Within ML-r²SCAN, Re3B on InGaAs2(110) is found to have an interfacial energy of 1.79 J/m2.
an Y2Au contact on AlGaSb2 (001) was studied in ML-r²SCAN, where its interfacial energy equals -0.79 J/m2.
RhGa on F-terminated diamond(001) was studied in ML-r²SCAN, where its interfacial energy equals -2.98 J/m2.
a PtSi contact on 6H-SiC (000-1) was studied in ML-r²SCAN, where its interfacial energy equals 1.33 J/m2.
a NiAs contact on H-terminated diamond (111) was studied in ML-r²SCAN, where its interfacial energy equals -0.10 J/m2.
a FeGe contact on GaN (000-1) was studied in ML-r²SCAN, where its interfacial energy equals 1.96 J/m2.
Within ML-r²SCAN, an AuZn contact on Ge (111) is found to have an interfacial energy of 0.59 J/m2.
Within ML-r²SCAN, a Cr3Si contact on H-terminated diamond (001) is found to have an interfacial energy of 3.03 J/m2.